Surrogate-model predictions

When Mg on Ge's site next to W on Ge's site in alpha-quartz GeO2 in P3121 is calculated with ML-estimated HSE06 hybrid DFT (remark: shallow levels aren't counted), the transition level above valence band (+1/0) is 1.62 eV.

We ran ML-estimated HSE06 hybrid DFT on indium-site beryllium next to oxygen-site fluorine (BeIn–FO) in bixbyite In2O3 (remark: shallow levels aren't counted) and found that its transition level above valence band (+1/0) is 0.75 eV.

We ran ML-HSE06 hybrid DFT on gallium-site tantalum next to an oxygen vacancy (TaGa–VO) in monoclinic Ga2O3 (remark: shallow levels aren't counted) and found that its transition level above valence band (+4/+2) is 2.21 eV.

When aluminum-site hafnium next to aluminum-site scandium (HfAl–ScAl) in theta-Al2O3 is calculated with estimated HSE06 hybrid DFT (remark: shallow levels aren't counted), the transition level above valence band (+1/0) is 5.39 eV.

We ran estimated HSE06 hybrid DFT on carbon-site tellurium next to the hydrogen interstitial (Te_C–H_i) in 4H-SiC (remark: shallow levels aren't counted) and found that its transition level above valence band (+3/+1) is 0.63 eV.

We ran ML-predicted HSE06 hybrid DFT on zinc-site hafnium next to zinc-site yttrium (HfZn–YZn) in sphalerite (ZnS) (remark: shallow levels aren't counted) and found that its transition level above valence band (+1/0) is 3.1 eV.

When nitrogen-site oxygen next to the iron interstitial (O_N–Fe_i) in beta-Si3N4 is calculated with estimated HSE06 hybrid DFT (remark: shallow levels aren't counted), the transition level above valence band (+1/0) is 3.29 eV.

When tungsten-site boron next to tungsten-site niobium (BW–NbW) in 2H-WSe2 is calculated with ML-estimated HSE06 hybrid DFT (remark: shallow levels aren't counted), the transition level above valence band (-1/-2) is 0.68 eV.

When oxygen-site tellurium next to gallium-site zirconium (TeO–ZrGa) in monoclinic InGaZnO4 in P2/m, No. 10 (ordered alloy) is calculated with ML-HSE06 hybrid DFT (remark: shallow levels aren't counted), the transition level above valence band (+5/+3) is 0.13 eV.

When the copper interstitial next to the hydrogen interstitial (Cu_i–H_i) in low quartz (SiO2) is calculated with ML-predicted HSE06 hybrid DFT (remark: shallow levels aren't counted), the transition level above valence band (+2/0) is 3.42 eV.

We ran surrogate HSE06 hybrid DFT on C on O's site next to interstitial Cr in monoclinic HfO2 in P21/c (remark: shallow levels aren't counted) and found that its transition level above valence band (+4/+2) is 2.17 eV.

We ran estimated HSE06 hybrid DFT on aluminum-site lanthanum next to aluminum-site manganese (LaAl–MnAl) in wurtzite AlN (remark: shallow levels aren't counted) and found that its transition level above valence band (0/-1) is 2.55 eV.

We ran ML-HSE06 hybrid DFT on Zn on B's site next to interstitial Li in BN in F-43m (remark: shallow levels aren't counted) and found that its transition level above valence band (+1/0) is 0.26 eV.

When indium-site silver next to the oxygen interstitial (Ag_In–O_i) in ZB InP is calculated with estimated HSE06 hybrid DFT (remark: shallow levels aren't counted), the transition level above valence band (-1/-2) is 0.7 eV.

When cadmium-site zirconium next to the lithium interstitial (Zr_Cd–Li_i) in zinc-blende CdTe is calculated with surrogate HSE06 hybrid DFT (remark: shallow levels aren't counted), the transition level above valence band (+3/+1) is 1.05 eV.

We ran estimated HSE06 hybrid DFT on hafnium-site titanium next to the copper interstitial (Ti_Hf–Cu_i) in zircon-type HfSiO4 (remark: shallow levels aren't counted) and found that its transition level above valence band (+3/+2) is 0.53 eV.

When tin-site beryllium next to a tin vacancy (BeSn–VSn) in rutile SnO2 is calculated with ML-HSE06 hybrid DFT (remark: shallow levels aren't counted), the transition level above valence band (+1/0) is 0.55 eV.

We ran ML-estimated HSE06 hybrid DFT on Ca on Y's site next to P on O's site in cubic Y2O3 in Ia-3 (remark: shallow levels aren't counted) and found that its transition level above valence band (+6/+4) is 1.14 eV.

When zirconium-site molybdenum next to an oxygen vacancy (MoZr–VO) in monoclinic ZrO2 in P21/c, No. 14 is calculated with ML-estimated HSE06 hybrid DFT (remark: shallow levels aren't counted), the transition level above valence band (0/-1) is 4.43 eV.

When oxygen-site fluorine next to scandium-site titanium (FO–TiSc) in C-type Sc2O3 is calculated with ML-estimated HSE06 hybrid DFT (remark: shallow levels aren't counted), the transition level above valence band (+1/0) is 4.49 eV.

When Ag on Al's site next to Ti on Al's site in zinc-blende AlAs in F-43m is calculated with ML-estimated HSE06 hybrid DFT (remark: shallow levels aren't counted), the transition level above valence band (+1/0) is 0.24 eV.

We ran ML-predicted HSE06 hybrid DFT on gallium-site phosphorus next to indium-site scandium (PGa–ScIn) in CuAu-I ordered In0.5Ga0.5As (ordered alloy) (remark: shallow levels aren't counted) and found that its transition level above valence band (+1/0) is 0.5 eV.

When substitutional aluminum next to substitutional gold (AlSi–AuSi) in diamond cubic Si is calculated with ML-predicted HSE06 hybrid DFT (remark: shallow levels aren't counted), the transition level above valence band (+1/0) is 0.13 eV.

We ran ML-HSE06 hybrid DFT on the chlorine interstitial next to a native zinc interstitial (Cl_i–Zn_i) in zincite (ZnO) (remark: shallow levels aren't counted) and found that its transition level above valence band (+3/+1) is 2.2 eV.